Estimates, from a fitted model

# ML-estimated direct gap [eV]; ML-estimated band gap [eV]
Cs2AgBiBr4.08Cl1.92 2.8 2.40
orthorhombic Ce2Cs3Br9 [Pnma] 3.1 3.47
K3NiBr5 2.4 2.21
TeH6C2Br2 3.2 2.78
monoclinic V2SrGeS8 [C2/c] 1.9 1.57
Nd2NI3 2.9 2.74
SbCl 1.8 1.53
ReMnSr2O6 0.9 0.71
ZrRb2Te3 1.2 1.20
CoSi1.2Sn1.8As3 0.47 0.39
cubic Cd2Os2Se1.4O5.6 [Fd-3m] 0.27 0.24
GeS0.22Se0.78 1.3 1.25
BiSrTe3 0.67 0.32
Rb2AgBiCl6 3.5 2.67
GaHf3Ba6N9 2.2 1.85
La1.2Bi0.8S3 1.7 1.22
Co3LuCeBa6O12 2.3 2.18
cubic InCs4S4 [P-43m] 3.4 3.14
SrKAsSe4 2.0 1.97
ZnAl1.18Ga0.82O4 6.0 5.68
As2Ba3S8 2.8 2.44
Tm2Ni2O5 3.3 2.89
orthorhombic SnS0.56Se0.44 [Pnma] 1.1 0.97
La2CaSO3 4.3 4.12